Properties predicted by machine learning for possibly hypothetical materials (not calculations):

At the ML-HSE06 level, the (100) surface of CsAsS3 (space group C2/m) (from the bulk band edges) shows a valence band maximum below the vacuum level of 5.68 eV.